ML-r²SCAN+U and HSE06 gives nickel carbodiimide (P63/mmc) an I_IR of the strongest band of 5023 km/mol.